# Properties predicted by machine learning

We ran an ML model of a dielectric-dependent hybrid with spin–orbit coupling on β-Al0.75Ga1.25O3/β-AlLuO3 on β-Al0.5Ga1.5O3(001) (remark: this method failed a lab check) and found that its Ev(β-Al0.75Ga1.25O3) - Ev(β-AlLuO3) is -0.3 eV.
We ran an ML model of a dielectric-dependent hybrid with spin–orbit coupling on the Na0.5Ag0.5TaO3/calcium stannate heterojunction grown on PbGeO3(001) (remark: this method failed a lab check) and found that its Ev(Na0.5Ag0.5TaO3) - Ev(CaSnO3) is 1.3 eV.
When the CaZr0.5Hf0.5O3/lead metastannate heterojunction grown on BiGaO3(001) is calculated with an ML model of a dielectric-dependent hybrid with spin–orbit coupling (remark: this method failed a lab check), the Ev(CaZr0.5Hf0.5O3) - Ev(PbSnO3) is -0.9 eV.
When the β-Al0.25In0.25Ga1.5O3/β-Al0.5In0.5GaO3 heterojunction grown on β-AlIn0.25Ga0.75O3(−201) is calculated with an ML model of a dielectric-dependent hybrid with spin–orbit coupling (remark: this method failed a lab check), the Ev(β-Al0.25In0.25Ga1.5O3) - Ev(β-Al0.5In0.5GaO3) is -0.3 eV.